Approximate values from a learned model for possibly hypothetical materials (not simulated directly)

formula & space group & case & functional & remark & (0/-) defect level above the top of the valence band [eV] \\
\hline
ordered Cd$_{0.5}$Hg$_{0.5}$SiN$_2$ & No. 82 & cadmium-site lithium (Li$_\text{Cd}$) & ML-HSE06 & further charges may be stable & 0.46 \\
Nd$_2$ZrO$_5$ & No. 63 & zirconium self-interstitial (Zr$_\text{i}$) & ML-HSE06 & further charges may be stable; 4f levels left out & 5.08 \\
Er3ZnAlS7 & P63 & Al on Zn's site & ML-HSE06 & further charges may be stable; 4f levels left out & 2.69 \\
TbPO$_4$ & No. 141 & oxygen-site carbon (C$_\text{O}$) & ML-DD-RSH-CAM & further charges may be stable; 4f levels left out & 5.68 \\
In$_2$AlSb$_3$ & No. 119 & antimony-site tin (Sn$_\text{Sb}$) & ML-r²SCAN+rVV10 with HSE06 band edges & further charges may be stable & 0.04 \\
FeAl$_2$Te$_4$ & No. 166 & tellurium vacancy (V$_\text{Te}$) & ML-DD-RSH-CAM & further charges may be stable & 1.06 \\
Ba$_3$HfF$_{10}$ & No. 63 & barium-site potassium (K$_\text{Ba}$) & ML-r²SCAN with HSE06 band edges & further charges may be stable & 2.40 \\
Cs2Te3 & Cmc21 & Sb on Te's site & ML-DD-RSH-CAM & further charges may be stable & 1.25 \\
La2Rb2O2TeSe & P4mm & La vacancy & ML-r²SCAN with HSE06 band edges & further charges may be stable & 0.48 \\
ordered MgSe$_{0.75}$S$_{0.25}$ & No. 160 & selenium vacancy (V$_\text{Se}$) & ML-HSE06 & further charges may be stable & 3.82 \\
Ca$_2$PF & No. 59 & fluorine vacancy (V$_\text{F}$) & ML-DD-RSH-CAM & further charges may be stable & 2.37 \\
LiCu$_3$S$_2$ & No. 72 & lithium-site aluminum (Al$_\text{Li}$) & ML-HSE06 & further charges may be stable & 2.07 \\